These calculated values have been blurred a little, so none is exact.

For reference, the approximate r2SCAN binding energy of the solute-vacancy pair (positive when bound) for V_{W}-mediated Au_{W} diffusion in W (Im-3m, bcc) is 0.86 eV.
With the approximate HSE06 with spin–orbit coupling functional, the band offset VBM(Al0.1875Ga0.8125As0.0625Sb0.9375) − VBM(In0.8125Al0.1875As0.75Sb0.25) for the Al0.1875Ga0.8125As0.0625Sb0.9375/In0.8125Al0.1875As0.75Sb0.25 heterojunction, coherently strained to (001)-oriented In0.9375Ga0.0625As works out to about 0.37 eV.
The approximate HSE06 interface segregation energy with respect to a bulk-like site in In0.25Ga0.75As for cadmium sitting on gallium or indium sites where the In0.25Ga0.75As layer meets the underlying GaAs(001) (incorporated dose: 1.56x10^14 at/cm2) is about 0.08 eV.
Within approximate HSE06 with spin–orbit coupling, the band offset CBM(Al0.6875Ga0.3125Sb) − CBM(In0.1875Ga0.8125As0.1875Sb0.8125) for the In0.1875Ga0.8125As0.1875Sb0.8125/Al0.6875Ga0.3125Sb heterojunction, coherently strained to (110)-oriented InAs comes to 0.37 eV.
Going by approximate HSE06, the highest transition-state energy among solute hops for V_{O}-mediated C_{O} diffusion in La2O3 (P-3m1, hexagonal, q=0) should be 0.43 eV.
The band offset CBM(Al0.875Ga0.125As) − CBM(In0.5Al0.5P) obtained with approximate HSE06 with spin–orbit coupling for the In0.5Al0.5P/Al0.875Ga0.125As heterojunction, coherently strained to (001)-oriented GaAs is 0.2 eV.
